compound	space group	case	method	antisite pair formation energy (nearby sites) [eV]
orthorhombic ZnHgTeS	Cmme, no. 67	pair of Hg_Te and Te_Hg antisite defects, charge: 0	ML-r²SCAN+rVV10	2.1
triclinic V$_{5}$Hf$_{3}$O$_{20}$	P1, no. 1	V–Hf exchange defect, charge: 0	ML-r²SCAN+U	1.4
monoclinic FeTi$_{2}$O$_{2}$(AsO$_{4}$)$_{2}$	P2$_{1}$/c, no. 14	pair of Fe_Ti and Ti_Fe antisite defects, charge: 0	ML-r²SCAN+U	1.0
Zn7P6O21	R-3	P and Zn on each other's sites, charge: 0	ML-DFT (r2SCAN)	3.5